Learned estimates of DFT results for materials that may not exist (not calculations).

| Crystal | Symmetry | Case | Functional | Remark | Result |
|---|---|---|---|---|---|
| non-crystalline Sr–Si–Ta–O–N (27.5 at.% Sr, 14.4 at.% Si, 3.2 at.% Ta, 36.2 at.% O and 18.7 at.% N) | - | - | ML-DFT (r2SCAN) | a learned potential made the glass | energy of formation -2.44 eV/atom |
| Ir₇V₂Ca₃ | R3̄m, no. 166 | - | ML-DFT (r2SCAN) | - | formation enthalpy -0.56 eV/atom |
| HfAgNaPo₃ | P2₁/m, no. 11 | (101̄)-oriented surface | ML-DFT (r2SCAN) | - | IP 3.64 eV |
| TlOH | R3m | - | ML-DFT (r2SCAN) | - | B0 21.3 GPa |